Q: What does ML-r2SCANh give for CaCdHf2O6 (P21/m)?
A: The ion-clamped dielectric constant is 4.19.

Task: estimate the ML-r2SCAN meta-GGA result for an isolated Al solute atom in Pd.
Answer: solution energy referenced to the solute's elemental chemical potential -2.68 eV

Q: What does ML-r2SCAN, from the Fermi surface give for ScIr (Pm$\bar{3}$m, no. 221)?
A: The mean free-carrier plasma frequency ω$_{pl}$ is 3.74 eV.

Task: estimate the ML-r2SCAN meta-GGA result for the (100) face of BeAl$_{2}$Se$_{4}$ (Fd$\bar{3}$m, no. 227).
Answer: ionization potential 6.03 eV

Task: estimate the ML-r2SCAN meta-GGA result for SrPt$_{2}$Ga$_{3}$ (Pn$\bar{3}$m, no. 224).
Answer: bulk modulus B 105 GPa

Q: What does ML-r2SCAN meta-GGA give for a neutral oxygen vacancy in Lu$_{3}$YO$_{6}$ (R$\bar{3}$, no. 148) (O-rich)?
A: The formation energy E$_{f}$ is 7.06 eV.

Task: estimate the ML-r2SCAN meta-GGA result for a neutral oxygen vacancy in double perovskite LiLa$_{2}$RuO$_{6}$ (O-rich).
Answer: formation energy E$_{f}$ 3.96 eV

Q: What does ML-r2SCAN meta-GGA give for YRu$_{4}$Nb$_{3}$ (R$\bar{3}$m, no. 166)?
A: The bulk modulus B is 201 GPa.

Task: estimate the ML-GGA-PBEsol result for MgSnF$_{6}$ (R$\bar{3}$, no. 148).
Answer: bulk modulus B 23.9 GPa

Task: estimate the ML-HSE06 hybrid DFT result for a titanium atom occupying an yttrium lattice site in YWN$_{3}$ (P2$_{1}$/m, no. 11) (remark: further charges may be stable).
Answer: E(+1/0) - E$_{VBM}$ 2.12 eV

Task: estimate the ML-r2SCAN meta-GGA result for the (100) surface of AgRh3 (Imm2).
Answer: surface energy σ 1.94 J/m²

Q: What does ML-r2SCAN meta-GGA give for ScRuPdIn (F$\bar{4}$3m, no. 216)?
A: The Drude plasma frequency is 3.11 eV.

Q: What does ML-r2SCAN meta-GGA give for the (113) face of PtWSe$_{4}$ (P4$_{2}$/mcm, no. 132)?
A: The energy of oxygen adsorption with the regularized-restored SCAN (r²SCAN) functional is 1.34 eV.

Task: estimate the ML-r2SCAN meta-GGA result for La4SnSi (P-1).
Answer: modulus of rigidity 21.1 GPa

Task: estimate the ML-r2SCAN meta-GGA result for a dilute V solute in Zr (P63/mmc).
Answer: solution energy referenced to the solute's elemental chemical potential 0.63 eV

Q: What does an ML model of a dielectric-dependent hybrid + spin-orbit coupling give for AgNbO3/PbHf0.5Ti0.5O3 on KTa0.5Nb0.5O3(001) (remark: this method failed a lab check)?
A: The valence band discontinuity ΔE$_{v}$ (positive if higher in AgNbO$_{3}$) is -0.17 eV.